{"formula": "silicon in nickel at 850 K", "xc": "ML-r2SCAN", "grain-boundary segregation free energy ΔG_seg [eV]": -0.39}
{"formula": "Re2Tc2NiWO12", "sg": "C2", "xc": "ML-r2SCAN", "bulk modulus [GPa]": 222}
{"formula": "Rb2Ge2TeSe2", "sg": "R-3m, rhombohedral", "xc": "ML-r2SCAN+rVV10", "formation energy [eV atom⁻¹]": -0.68}
{"formula": "Sb7Nb3O18", "sg": "P1, triclinic", "case": "Nb monovacancy (VNb)", "xc": "ML-HSE06", "remark": "further charges may be stable", "ε(+/0) − E_v [eV]": 0.33}
{"formula": "NaGd3Ti2Sb2O14", "sg": "C2/m, monoclinic", "xc": "ML-r2SCAN", "hole eff. mass [m_0]": 3.3}
{"formula": "(Nb,Ti)O_x-inserted amorphous SiO2/HfO2 (inserted cations: 50% Nb, 50% Ti)", "xc": "ML-r2SCAN", "remark": "a learned potential made the glass; this method failed a lab check; the HfO2 is largely crystalline", "Vth change [V]": -0.164}
{"formula": "Ra3Sc2IrO9", "sg": "P-3m1", "case": "(01-13) surface", "xc": "ML-r2SCAN", "IP [eV]": 4.57}
{"formula": "AgGaGe2O6", "sg": "C2/c, monoclinic", "xc": "ML-HSE06", "electronic dielectric constant": 3.13}